Estimated by a model fitted to DFT

surrogate HSE06 gives the Mg_Hf-Te_O complex in monoclinic HfO2 (remark: shallow levels aren't counted) a ε(0/-2) above the valence band maximum of 2.72 eV. surrogate HSE06 predicts that the Ga_Si-N_Si pair in 4H-SiC (space group P63mc) (remark: shallow levels aren't counted) has a -1/-2 level, VBM-referenced of 2.99 eV.